Surrogate-model predictions

At the estimated HSE06 level, the O vacancy adjacent to P substituting for Al in α-Al2O3 (remark: shallow levels aren't counted) shows an energy of the +2/0 transition below the conduction band bottom of 3.35 eV.
At the surrogate HSE06 hybrid DFT level, Ti on C's site next to vanadium (V, which isn't a vacancy) on C's site in C in Fd-3m (remark: shallow levels aren't counted) shows a donor level (+/0) below E_c of 2.74 eV.
According to ML-HSE06, C in an interstitial position complexed with vanadium in an interstitial position in ZnTe (remark: shallow levels aren't counted) has a transition level ε(0/−1) measured down from the CBM of 0.94 eV.
According to ML-predicted HSE06, an interstitial Fe atom and substitutional Pd on the Si site on neighbouring sites in silicon (remark: shallow levels aren't counted) has a transition level below conduction band (0/-1) of 0.19 eV.
According to ML-estimated HSE06, Be on C's site next to Mg on Si's site in 4H-SiC (remark: shallow levels aren't counted) has a +1/0 thermodynamic level below the CBM of 2.72 eV.
At the ML-HSE06 level, Ba on Hf's site next to a vacancy of Hf in monoclinic HfO2 (remark: shallow levels aren't counted) shows a 0/-2 transition level relative to the CBM (downward) of 3.9 eV.
At the estimated HSE06 level, the nearest-neighbour configuration of the Cr interstitial and the Ga-on-Sb substitution in GaSb-I (remark: shallow levels aren't counted) shows a transition level below conduction band (0/-1) of 0.18 eV.
At the ML-estimated HSE06 level, the Mn_i-N_i complex in BN in F-43m (remark: shallow levels aren't counted) shows a +1/0 thermodynamic level below the CBM of 2.46 eV.
According to estimated HSE06, a complex of the Ta_Be substitutional defect and interstitial K at nearest-neighbour separation in wurtzite BeO (remark: shallow levels aren't counted) has a distance of the -1/-2 level below the conduction band of 0.56 eV.
At the estimated HSE06 level, interstitial C next to interstitial Li in SiGe, ordered as zinc blende (the real alloy is random) (remark: shallow levels aren't counted) shows a 0/-1 thermodynamic level below the CBM of 0.51 eV.
According to estimated HSE06, one F atom in an interstitial position as a nearest neighbour of B occupying one La site in rhombohedral LaAlO3 in R-3c (remark: shallow levels aren't counted) has a charge transition level (-1/-3) below the conduction band minimum of 0.69 eV.
At the estimated HSE06 level, the Se vacancy paired with a Li interstitial in 2H-WSe2 (remark: shallow levels aren't counted) shows a E_C − ε(+1/0) of 0.85 eV.